ML estimates (not calculations):

La2ScPd2 [P4/mbm, tetragonal] | ML-DFT (r2SCAN) | Im(ε) at 633 nm: 14.8
RbTlSeS4 [Cc, monoclinic] | ML-r2SCAN+rVV10 shifted to the HSE06 gap | η_max of an ideal 0.5 μm thick solar cell (direct transitions only): 9.5 %
Zr10CoSb5 [I422, tetragonal] | ML-DFT (r2SCAN) | estimated Eg (with SOC): 0.00 eV
C16H12Se5 [P-1] | ML-r2SCAN+rVV10 | estimated direct band gap: 1.96 eV
ordered Cs0.5Rb1.5S [P-3m1, trigonal] | ML-r2SCAN shifted to the HSE06 gap + spin-orbit coupling | refractive index nc at 589 nm: 1.94
Ca6Fe2Ge4IrO20 [C2/m, monoclinic] | ML-r2SCAN shifted to the HSE06 gap | refractive index nc at 589 nm: 2.77
MgCu3Zn9 [C2/m, monoclinic] | ML-DFT (r2SCAN) | imaginary dielectric function ε2 (interband only) at 1.25 eV: 53.5
ScZrGe2 [Amm2, orthorhombic] | ML-DFT (r2SCAN) | shear wave velocity: 3.35 km/s
TiPt5Al [P4/mmm, tetragonal] | ML-DFT (r2SCAN) | modulus of elasticity: 265 GPa
Ti3Ru2O11 [P-1, triclinic] | ML-DFT (r2SCAN) | E(lowest non-FM order) − E(FM): -131 meV per magnetic atom
GdPa7S15Br8 [Cm, monoclinic] | ML-r2SCAN+rVV10 shifted to the HSE06 gap | birefringence Δn at 589 nm: 0.31
MoSnRuO6 [P42nm] | ML-PBEsol+U | electronic polarisability: 18.2 Å³ per formula unit